Estimated by a model fitted to DFT

Task: estimate the surrogate r2SCAN+rVV10 result for P-62m TaN(10-10) on Fm-3m BaF2(110) (remark: this method failed a lab check: work of separation).
Answer: W_sep 1.4 J/m^2

Task: estimate the surrogate r2SCAN+rVV10 result for P6_3/mmc PtSn(10-11) deposited on Cmcm HfTe5(010).
Answer: W_sep 1 J/m^2

Task: estimate the surrogate r2SCAN+rVV10 result for R-3m KLuS2(10-14) deposited on Pm-3m KTaO3(110).
Answer: W_sep 0.7 J/m^2

Task: estimate the surrogate r2SCAN+rVV10 result for P63mc AlN(0001)A on P63/mmc Na3Sb(10-10).
Answer: W_sep 1.1 J/m^2

Q: What does surrogate r2SCAN+rVV10 give for Pm-3m SrTl(110) on Imma Ca3GeO(121) (remark: this method failed a lab check: work of separation)?
A: The W_sep is 0.9 J/m^2.

Q: What does surrogate r2SCAN+rVV10 give for Pm-3m LaAlO3(110) deposited on R3m GeTe(11-20)?
A: The W_sep is 0.5 J/m^2.

Task: estimate the surrogate r2SCAN+rVV10 result for P6_3/mmc Pt2B(10-10) deposited on I4/mmm Y2BiO2(001).
Answer: W_sep 3.4 J/m^2

Q: What does surrogate r2SCAN+rVV10 give for I4/mmm In(110) deposited on R-3c TeO3(01-12) (remark: this method failed a lab check: work of separation)?
A: The W_sep is 3.2 J/m^2.

Q: What does surrogate r2SCAN+rVV10 give for Pmc2_1 ScAlN2(010) [wurtzite (10-10)] deposited on P-3m1 La2O2Se(01-11)?
A: The W_sep is 1.3 J/m^2.

Q: What does surrogate r2SCAN+rVV10 give for Pnma NiSi(001) on Pm-3m TmAu(111)?
A: The W_sep is 3 J/m^2.

Q: What does surrogate r2SCAN+rVV10 give for Fd-3m LaNi2(100) deposited on Pnma TcP3(100) (remark: this method failed a lab check: work of separation)?
A: The W_sep is 3 J/m^2.

Task: estimate the surrogate r2SCAN+rVV10 result for P63/mmc Ti2AlC(0001) on Pnma HfSi(210).
Answer: W_sep 3.7 J/m^2